Estimates, from a fitted model

Columns: ML-estimated hardness [HV]; ML-estimated total thermal conductivity [W/(m K)]
BaGa2SiSe6, 426 0.65